Learned estimates of DFT results for possibly hypothetical materials (not simulated directly):

Ir2 Rh1 Sr2 [C2/m]
functional: ML-r2SCAN
shear elastic modulus: 36.2 GPa

Ca5Ge3 on Si(111), with segregated As
functional: ML-r2SCAN with HSE06 band edges
remark: this method failed a lab check
electron injection barrier: 0.63 eV

Ag2 Ca1 Sn2 [P4/nmm], (001) slab
functional: ML-RPBE
RPBE-calculated nitrogen adsorption energy ΔE_N*: 0.92 eV

Bi3 Fe1 Mn4 O20 P3 Pr1 [P2_1]
functional: ML-r2SCAN+U
remark: without LO-TO splitting
ω_max(Γ): 1071 cm⁻¹

Al2 Sb3 Tl1 [Cc], (010) slab
functional: ML-r2SCAN+rVV10
ionization potential (IP): 4.88 eV

Co1 Pt2 Y6 [P2_1/c], (010) slab
functional: ML-r2SCAN
surface energy: 1.06 J m-2

Bi1 O9 Ta3 [P2_1/m], W substitutional on Ta (WTa)
functional: ML-r2SCAN with HSE06 band edges
remark: further charges may be stable
charge-state transition level (+/0) referenced to the VBM: 3.28 eV

As6 Cu1 Ge3 Pd5 Sr6 [P3m1]
functional: ML-r2SCAN
electron-phonon resistivity at 300 K: 36.9 μΩ·cm

amorphous indium gallium tungsten oxide (In0.67Ga0.21W0.12O1.68)
functional: ML-r2SCAN
remark: a learned potential made the glass
static relative permittivity: 15.9

a-Ti-Sr-O (cation ratio Ti:Sr = 90:10)
functional: ML-r2SCAN+rVV10
remark: a learned potential made the glass
formation energy per atom: -3.33 eV per atom

O10 Se2 Te1 Ti2 [P2_1/c]
functional: ML-r2SCAN+rVV10
formation energy from the elements: -1.86 eV per atom

CuCoO3 [R-3], (0001) surface, from the bulk band edges
functional: ML-r2SCAN+U
ionization potential (IP): 6.15 eV

Ag10 In4 La3 Ru1 Si2 [P2_1/m]
functional: ML-r2SCAN
formation energy from the elements: -0.30 eV per atom

a-SiSrBON (29.1 at.% Si, 6.7 at.% Sr, 3.5 at.% B, 41.9 at.% O and 18.8 at.% N)
functional: ML-r2SCAN
remark: a learned potential made the glass
static relative permittivity: 6.96

Ba3DyRuIrO9 [P63mc]
functional: ML-r2SCAN
remark: 4f levels left out
estimated bandgap: 0.18 eV

Rb2SiSe3 [P21/c], interstitial Si, in the growth that favours it most
functional: ML-r2SCAN with HSE06 band edges
remark: further charges may be stable
formation energy for E_F in the middle of the band gap: 2.32 eV

NbTi4 [I-4]
functional: ML-r2SCAN
formation energy from the elements: 0.09 eV per atom

Zr5AlFe11Si4 [C2/m]
functional: ML-r2SCAN
estimated bandgap: 0.00 eV

Zn0.5Cd0.5Se/In0.125Al0.6875Ga0.1875As0.6875Sb0.3125 on Zn0.375Cd0.625Se(001)
functional: ML-HSE06 + spin-orbit coupling
remark: this method failed a lab check
valence band offset ΔE_v (positive if lower in In0.125Al0.6875Ga0.1875As0.6875Sb0.3125): -0.93 eV

B dissolved in Mo at 400 K
functional: ML-r2SCAN
grain boundary segregation free energy: -2.96 eV

B6 La1 O18 Sc1 Sr6 [R-3]
functional: ML-r2SCAN
high-frequency dielectric constant: 3.11

C3 Nb4 [I4/mmm], (100) slab
functional: ML-RPBE
RPBE-calculated hydrogen adsorption energy ΔE_H*: -0.63 eV

Ca1 O3 Pb2 [Pnma]
functional: ML-r2SCAN
shear elastic modulus: 16.1 GPa

Hf1 Mg1 O6 Y2 [R3]
functional: ML-r2SCAN
remark: without LO-TO splitting
ω_max(Γ): 664 cm⁻¹